ML estimates for materials that may not exist (not simulated directly).

ML-r2SCAN with HSE06 band edges run on C4H8Cl2CuN2O4 (No. 15), antisite N on the Cl sublattice (NCl), in the growth that favours it most (remark: further charges may be stable) finished: defect formation energy at mid-gap = 2.89 eV
ML-r2SCAN with HSE06 band edges run on Al23SnB8N32 (No. 1), N-site S (SN), in the growth that favours it most (remark: further charges may be stable) finished: defect formation energy at mid-gap = 2.42 eV
an ML model of the study of a defect (r2SCAN, against HSE06's band edges) run on CdGaAsS (No. 160), As-site N (NAs) (remark: further charges may be stable) finished: defect formation energy (DFE) with EF at the center of the band gap, under defect-favoring growth conditions = 1.79 eV
ML-r2SCAN with HSE06 band edges run on lithium metagermanate (No. 36), Ge-site Al (AlGe), in the growth that favours it most (remark: further charges may be stable) finished: defect formation energy at mid-gap = 0.78 eV
ML-r2SCAN+rVV10 with HSE06 band edges run on Na2Te3 (Cmc21), Te vacancy, in the growth that favours it most (remark: further charges may be stable) finished: defect formation energy at mid-gap = 0.61 eV
an ML model of the study of a defect (r2SCAN, against HSE06's band edges, with one trapped carrier's self-interaction removed) run on Mg3ZnO4 (Cm), Na on Mg's site (remark: further charges may be stable) finished: defect formation energy (DFE) with EF at the center of the band gap, under defect-favoring growth conditions = 0.85 eV
ML-r2SCAN with HSE06 band edges run on magnesium orthosilicate (No. 139), Mg self-interstitial (Mg_i), in the growth that favours it most (remark: further charges may be stable) finished: defect formation energy at mid-gap = 4.96 eV
ML-r2SCAN+rVV10 with HSE06 band edges run on Mg2Sn2As3P (C2), Li on Mg's site, in the growth that favours it most (remark: further charges may be stable) finished: defect formation energy at mid-gap = 0.75 eV
ML-r2SCAN+rVV10 with HSE06 band edges run on germanium selenide (No. 62), Se-site Si (SiSe), in the growth that favours it most (remark: further charges may be stable) finished: defect formation energy at mid-gap = 2.01 eV
an ML model of the study of a defect (r2SCAN, against HSE06's band edges) run on beryllium oxide (No. 186), H in an interstitial position (H_i) (remark: further charges may be stable) finished: defect formation energy (DFE) with EF at the center of the band gap, under defect-favoring growth conditions = 3.81 eV
an ML model of the study of a defect (r2SCAN+rVV10, against HSE06's band edges) run on As2Te2S (R-3m), interstitial Zn (remark: further charges may be stable) finished: defect formation energy (DFE) with EF at the center of the band gap, under defect-favoring growth conditions = 1.59 eV
ML-r2SCAN with HSE06 band edges run on Ba3Ti2O7 (No. 139), Ba vacancy (VBa), in the growth that favours it most (remark: further charges may be stable) finished: defect formation energy at mid-gap = 1.73 eV
ML-r2SCAN with HSE06 band edges run on Zn3Mo2O9 (No. 11), Mo-site Mn (MnMo), in the growth that favours it most (remark: further charges may be stable) finished: defect formation energy at mid-gap = 2.42 eV
ML-r2SCAN with HSE06 band edges run on Y3Cu3Sb4 (I-43d), Sn on Sb's site, in the growth that favours it most (remark: further charges may be stable) finished: defect formation energy at mid-gap = 0.62 eV
an ML model of the study of a defect (r2SCAN, against HSE06's band edges) run on silica (No. 92), H in an interstitial position (H_i) (remark: further charges may be stable) finished: defect formation energy (DFE) with EF at the center of the band gap, under defect-favoring growth conditions = 1.91 eV
ML-r2SCAN with HSE06 band edges run on Cu2HgGeSeS3 (No. 8), Cu-site Mg (MgCu), in the growth that favours it most (remark: further charges may be stable) finished: defect formation energy at mid-gap = 0.43 eV
ML-r2SCAN with HSE06 band edges run on NaZn2InTe4 (I-42m), Zn on In's site, in the growth that favours it most (remark: further charges may be stable) finished: defect formation energy at mid-gap = 0.11 eV
ML-r2SCAN with HSE06 band edges run on Mg2Ta2O7 (No. 14), Ta vacancy (VTa), in the growth that favours it most (remark: further charges may be stable) finished: defect formation energy at mid-gap = 5.96 eV
ML-r2SCAN+rVV10 with HSE06 band edges run on TeSe (No. 1), Se-site F (FSe), in the growth that favours it most (remark: further charges may be stable) finished: defect formation energy at mid-gap = 1.11 eV
ML-r2SCAN with HSE06 band edges run on Pb5HfTi4O15 (P222), N on O's site, in the growth that favours it most (remark: further charges may be stable) finished: defect formation energy at mid-gap = 2.54 eV
ML-r2SCAN with HSE06 band edges run on Ga3AgHg2Se3S4 (No. 4), antisite Ga on the Hg sublattice (GaHg), in the growth that favours it most (remark: further charges may be stable) finished: defect formation energy at mid-gap = -0.05 eV
ML-r2SCAN with HSE06 band edges run on LiRaYO3 (No. 63), O vacancy (VO), in the growth that favours it most (remark: further charges may be stable) finished: defect formation energy at mid-gap = -0.60 eV
ML-r2SCAN with HSE06 band edges run on CuBeGaSe3 (Cm), Zn on Be's site, in the growth that favours it most (remark: further charges may be stable) finished: defect formation energy at mid-gap = -0.03 eV
ML-r2SCAN with HSE06 band edges run on alumotantite (aluminum tantalate), C in an interstitial position (C_i), in the growth that favours it most (remark: further charges may be stable) finished: defect formation energy at mid-gap = 3.56 eV